- monoclinic Si6Sn3PoSe20 (C2): ML-r²SCAN K0 18.3 GPa
- cubic Zn6Cu21Ba2 (Fm-3m): ML-r²SCAN K0 99 GPa
- orthorhombic Ru3O6H (Pmn2_1): ML-r²SCAN K0 229 GPa
- trigonal Co3Zn2Sc3B2N5 (P3m1): ML-r²SCAN K0 197 GPa
- trigonal Ba6MnAl7Ge3Pd12 (P-3m1): ML-r²SCAN K0 62 GPa
- cubic Co3Cu3Te2O12 (I2_13): ML-r2SCAN+U K0 152 GPa
- C11H8Cl2Br2OZn (C2/c): ML-r2SCAN+rVV10 K0 11.6 GPa
- WB6 (R-3m): ML-r²SCAN K0 272 GPa
- Al4In3Si18Ni6Ag9 (R-3): ML-r²SCAN K0 111 GPa
- trigonal Ti2Ag3NaSe6 (P31m): ML-r2SCAN+rVV10 K0 60 GPa
- rhombohedral Cs4Ir (R-3m): ML-r2SCAN+rVV10 K0 8.6 GPa
- tetragonal Zn6Sc5Ca (P4/mmm): ML-r²SCAN K0 71 GPa
- triclinic Hg2Nb5Se3S5Br6Cl4 (P-1): ML-r2SCAN+rVV10 K0 22.0 GPa
- orthorhombic Zn2Au5Pd (Pbam): ML-r²SCAN K0 150 GPa
- monoclinic C4H10Hg2O6P2 (P2_1/c): ML-r2SCAN+rVV10 K0 21.7 GPa
- monoclinic Sn4HfPb5O15 (P2_1/c): ML-r²SCAN K0 134 GPa
- orthorhombic ZnSrBaN2 (Fddd): ML-r²SCAN K0 65 GPa
- Ru(SO3)2 (P21/c): ML-r²SCAN K0 42.0 GPa
- orthorhombic Rh16Al32Sc7EuYb7Se (Amm2): ML-r²SCAN K0 112 GPa
- trigonal InRu3V2 (P-3m1): ML-r²SCAN K0 231 GPa
- cubic terbium dodecaboride (TbB12) (Fm-3m): ML-r²SCAN K0 226 GPa
- TlLi3Te4 (I422): ML-r²SCAN K0 24.0 GPa
- orthorhombic ZnTa2Sc2 (Immm): ML-r²SCAN K0 106 GPa
- tetragonal Rh5Mg3P2 (P4/mbm): ML-r²SCAN K0 157 GPa
- ScRhCu2 (P21/m): ML-r²SCAN K0 145 GPa
- tetragonal MoMn2O6 (P4_2/mnm): ML-r2SCAN+U K0 197 GPa
- cubic LuDy3O6 (Ia-3): ML-r2SCAN+U K0 156 GPa
- tetragonal ZrScAsP (P4/mmm): ML-r²SCAN K0 115 GPa
- monoclinic In3Sc3Rb2Sb2Se10 (Cc): ML-r2SCAN+rVV10 K0 31.3 GPa
- orthorhombic CoRb3S3 (Cmce): ML-r2SCAN+rVV10 K0 22.5 GPa
- orthorhombic HgSrRbKSbAs (Pmc2_1): ML-r2SCAN+rVV10 K0 25.5 GPa
- monoclinic Na3HfInB2Mo2O14 (P2_1/m): ML-r²SCAN K0 70 GPa